Estimates for ideal, clean interfaces

Task: estimate the ML-estimated r2SCAN+rVV10 result for Pnma PtGe(001) on Pm-3m ZrIr3(100).
Answer: W$_{sep}$ 3.92 J m-2

Q: What does ML-estimated r2SCAN+rVV10 give for tetragonal Mo$_{5}$Si$_{3}$(100) grown on tetragonal Fe$_{2}$B(101)?
A: The W$_{sep}$ is 4.41 J m-2.

Task: estimate the ML-estimated r2SCAN+rVV10 result for hexagonal Nb$_{2}$AlC(0001) grown on cubic ZrIr$_{3}$(111).
Answer: W$_{sep}$ 5.45 J m-2

Q: What does ML-estimated r2SCAN+rVV10 give for rhombohedral SrCN$_{2}$(01$\bar{1}$2) grown on tetragonal AlInP$_{2}$(112) [zincblende (110)]?
A: The W$_{sep}$ is 1.13 J m-2.

Task: estimate the ML-estimated r2SCAN+rVV10 result for CsCl-type YbPd(110) grown on tetragonal InBi(001).
Answer: W$_{sep}$ 1.48 J m-2

Q: What does ML-estimated r2SCAN+rVV10 give for orthorhombic Y$_{3}$Ge$_{4}$(001) grown on cubic Nb$_{3}$Ge(100)?
A: The W$_{sep}$ is 2.94 J m-2.

Task: estimate the ML-estimated r2SCAN+rVV10 result for tetragonal TiH$_{2}$(101) grown on tetragonal CoPt(100).
Answer: W$_{sep}$ 3.93 J m-2

Task: estimate the ML-estimated r2SCAN+rVV10 result for Pm-3m PrCd(111) on Pm-3m TiIr3(111).
Answer: W$_{sep}$ 3.42 J m-2

Q: What does ML-estimated r2SCAN+rVV10 give for Pm-3m HfRu(111) on P6/mmm YGa2(10-11)?
A: The W$_{sep}$ is 3.6 J m-2.

Q: What does ML-estimated r2SCAN+rVV10 give for Fm-3m ErAs(100) on P4/nmm ZrS(001)?
A: The W$_{sep}$ is 0.76 J m-2.

Task: estimate the ML-estimated r2SCAN+rVV10 result for Ga(010) deposited on Sr-terminated SrHfO$_{3}$(101) (orthorhombic perovskite structure) (remark: this method failed a lab check: a work of adhesion's change between two substrates).
Answer: W$_{sep}$ 0.91 J m-2

Task: estimate the ML-estimated r2SCAN+rVV10 result for hexagonal Hf(10$\bar{1}$0) grown on rhombohedral MgPdF$_{6}$(01$\bar{1}$2) (remark: this method failed a lab check: work of separation).
Answer: W$_{sep}$ 7.92 J m-2

Task: estimate the ML-estimated r2SCAN+rVV10 result for tetragonal ZnF$_{2}$(100) grown on tetragonal SnO$_{2}$(100).
Answer: W$_{sep}$ 2.4 J m-2

Task: estimate the ML-estimated r2SCAN+rVV10 result for bcc W(111) grown on trigonal HfSe$_{2}$(0001) (remark: this method failed a lab check: work of separation).
Answer: W$_{sep}$ 1.47 J m-2

Q: What does ML-estimated r2SCAN+rVV10 give for cubic NdSe(100) grown on hexagonal InGaO$_{3}$(11$\bar{2}$0) (remark: this method failed a lab check: work of separation)?
A: The W$_{sep}$ is 2.31 J m-2.

Task: estimate the ML-estimated r2SCAN+rVV10 result for fcc Co(100) grown on chalcopyrite AgAlTe$_{2}$(110) (remark: this method failed a lab check: work of separation).
Answer: W$_{sep}$ 1.58 J m-2

Q: What does ML-estimated r2SCAN+rVV10 give for Ru(0001) deposited on HfSiO$_{4}$(100) (zircon structure) (remark: this method failed a lab check: a work of adhesion's change between two substrates)?
A: The W$_{sep}$ is 0.99 J m-2.

Q: What does ML-estimated r2SCAN+rVV10 give for Na(110) deposited on KCl(001) (rock salt structure) (remark: this method failed a lab check: a work of adhesion's change between two substrates)?
A: The W$_{sep}$ is 0.17 J m-2.

Q: What does ML-estimated r2SCAN+rVV10 give for fcc Pt(100) grown on rhombohedral CsICl$_{2}$(01$\bar{1}$2) (remark: this method failed a lab check: work of separation)?
A: The W$_{sep}$ is 0.67 J m-2.

Task: estimate the ML-estimated r2SCAN+rVV10 result for hexagonal PtSb(10$\bar{1}$0) grown on perovskite Ti$_{3}$AlC(100).
Answer: W$_{sep}$ 2.44 J m-2

Task: estimate the ML-estimated r2SCAN+rVV10 result for P-6m2 NbN(10-10) on Pmc21 ScAlN2(110) [wurtzite (10-10)] (remark: this method failed a lab check: work of separation).
Answer: W$_{sep}$ 1.55 J m-2

Q: What does ML-estimated r2SCAN+rVV10 give for cubic Ir(111) grown on hexagonal CdS(0001)B (remark: this method failed a lab check: work of separation)?
A: The W$_{sep}$ is 2.16 J m-2.

Task: estimate the ML-estimated r2SCAN+rVV10 result for monoclinic Ni$_{3}$Sn$_{4}$(001) grown on cubic HoTl(110).
Answer: W$_{sep}$ 2.17 J m-2

Task: estimate the ML-estimated r2SCAN+rVV10 result for tetragonal Ti$_{5}$Te$_{4}$(100) grown on trigonal BaMg$_{2}$As$_{2}$(0001) (remark: this method failed a lab check: work of separation).
Answer: W$_{sep}$ 0.38 J m-2

Task: estimate the ML-estimated r2SCAN+rVV10 result for Cr(110) deposited on IrSi(011) (MnP structure) (remark: this method has passed no lab check, and failed one on pairs that react).
Answer: W$_{sep}$ 3.61 J m-2

Task: estimate the ML-estimated r2SCAN+rVV10 result for Al$_{3}$Sc(111) deposited on RuO$_{2}$(110) (rutile structure) (remark: this method has passed no lab check, and failed one on pairs that react).
Answer: W$_{sep}$ 4.2 J m-2

Task: estimate the ML-estimated r2SCAN+rVV10 result for I222 Ag2BaSnS4(001) on R-3c MgCO3(10-14).
Answer: W$_{sep}$ 0.3 J m-2

Q: What does ML-estimated r2SCAN+rVV10 give for bcc Nb(100) grown on fcc Au(110)?
A: The W$_{sep}$ is 4.18 J m-2.

Q: What does ML-estimated r2SCAN+rVV10 give for cubic CoSi(100) grown on fcc Ni(111)?
A: The W$_{sep}$ is 3.85 J m-2.

Task: estimate the ML-estimated r2SCAN+rVV10 result for trigonal Ni$_{2}$In$_{3}$(01$\bar{1}$1) grown on cubic TaC(100).
Answer: W$_{sep}$ 2.16 J m-2

Q: What does ML-estimated r2SCAN+rVV10 give for Fddd TiSi2(111) on Pnma TiSi(210)?
A: The W$_{sep}$ is 2.71 J m-2.

Task: estimate the ML-estimated r2SCAN+rVV10 result for fluorite-type PrH$_{2}$(110) grown on cubic RhSi(110).
Answer: W$_{sep}$ 1.97 J m-2